Within an ML model of the study of adsorption in HSE06+D4 (starting from r2SCAN's structures), a (231) slab of TiCr4As4 (I4/m) is found to have an adsorption energy E_ads of OH calculated using HSE06 with the D4 dispersion correction of -0.7 eV.
Within ML-r²SCAN, a (100) slab of RhAlGe (P2_1/m) is found to have a r²SCAN adsorption energy of H of -0.1 eV.
Within an ML model of the study of adsorption in HSE06 (starting from r2SCAN's structures), a (001) slab of Pd5ScSe (P4/mmm) is found to have an O adsorption energy (HSE06) of 1.9 eV.
A (0001) slab of AsTl (P6/mmm) was studied in ML-RPBE, where its CO adsorption energy (RPBE) equals 0.0 eV.
A (101) slab of GeV2Ga4 (I4/mmm) was studied in an ML model of the study of adsorption in HSE06 (starting from r2SCAN's structures), where its N adsorption energy (HSE06) equals -0.5 eV.
A (10-10) slab of Co3N (P-6m2) was studied in ML-RPBE, where its adsorption energy of atomic hydrogen at the GGA-RPBE level equals -0.5 eV.
The (20-1) surface of Ni2Ga5 (C2/c) was studied in an ML model of the study of adsorption in HSE06+D4 (starting from r2SCAN's structures), where its adsorption energy E_ads of CH3 calculated using HSE06 with the D4 dispersion correction equals 0.6 eV.
Within ML-r²SCAN, a (010) slab of ordered Sc0.8Al0.2N (P1) is found to have a r²SCAN adsorption energy of F of -1.3 eV.
Within an ML model of the study of adsorption in HSE06+D4 (starting from r2SCAN+rVV10's structures), a (10-10) slab of TaMo3Ga2C2 (P3m1) is found to have an adsorption energy E_ads of CO calculated using HSE06 with the D4 dispersion correction of -1.7 eV.
A (110) slab of Sr6Ag3Ge5 (Cm) was studied in ML-RPBE, where its adsorption energy of atomic nitrogen at the GGA-RPBE level equals 0.0 eV.
A (0001) slab of Sc2Fe3Si (P6_3/mmc) was studied in ML-r²SCAN, where its ΔE_OH* (r2SCAN) equals -2.0 eV.
Within ML-RPBE, the (041) surface of LiSi5Zn2 (Pbam) is found to have an adsorption energy of atomic hydrogen at the GGA-RPBE level of -0.5 eV.
Within ML-RPBE, the (01-18) surface of La2SbS (R-3m) is found to have an adsorption energy of atomic nitrogen at the GGA-RPBE level of 0.1 eV.
A (001) slab of Nb3InBi (I4/mmm) was studied in an ML model of the study of adsorption in HSE06 (starting from r2SCAN's structures), where its ΔE_ads(H2O) at the HSE06 level equals -0.1 eV.
A (0001) slab of Zr3La2 (R-3m) was studied in ML-r²SCAN, where its ΔE_H2O* (r2SCAN) equals -0.8 eV.
Within ML-RPBE, a (001) slab of RhGaP (P4_2/mmc) is found to have an adsorption energy of atomic hydrogen at the GGA-RPBE level of -0.1 eV.
A (111) slab of Pd2NbGa (Fm-3m) was studied in an ML model of the study of adsorption in HSE06 (starting from r2SCAN's structures), where its ΔE_ads(CO) at the HSE06 level equals -1.4 eV.
Within ML-RPBE, a (101) slab of AgAu2SnTe4 (I-42m) is found to have a CO adsorption energy (RPBE) of -0.2 eV.
The (201) surface of WRu3 (Pmma) was studied in an ML model of the study of adsorption in HSE06 (starting from r2SCAN's structures), where its ΔE_ads(H2O) at the HSE06 level equals -0.6 eV.
A (100) slab of Lu12Ni17 (I-43m) was studied in ML-r²SCAN, where its r²SCAN adsorption energy of O equals -3.0 eV.
Within ML-RPBE, a (101) slab of AlIr (Pnma) is found to have an adsorption energy of atomic oxygen at the GGA-RPBE level of -0.3 eV.
The (010) surface of Pd3Si2P4 (Pbca) was studied in ML-RPBE, where its COOH adsorption energy (RPBE) equals -0.5 eV.
The (010) surface of Nd4InF3 (Cmmm) was studied in an ML model of the study of adsorption in HSE06+D4 (starting from r2SCAN's structures), where its ΔE_ads of N (HSE06-D4) equals -1.5 eV.
Within ML-r²SCAN, a (001) slab of AuPd2 (I4_1/amd) is found to have a r²SCAN adsorption energy of H of -0.5 eV.